Task: estimate the ML-r²SCAN result for BaMnNiPPd [No. 166].
Answer: predicted bandgap 0.00 eV